compound & space group & system & functional & remark & result \\
\hline
Sr-Ta-Nb-Ga compound Sr4Ta3NbGa16 & P6/mmm, hexagonal & - & ML-r2SCAN & - & electrical resistivity at 300 K 52 uOhm cm \\
amorphous Sb61W39 oxide & - & - & ML-r2SCAN+rVV10 & a learned potential made the glass & mass density 5.89 g/cc \\
K2Y2PuS6 (potassium yttrium plutonium sulfide) & C2/m, monoclinic & (10-1) facet & ML-r2SCAN & - & γ_surf 0.39 J/m2 \\
LaH2 on top of GaSb(001) & - & - & ML-r2SCAN & - & interface energy E_int -0.62 J/m2 \\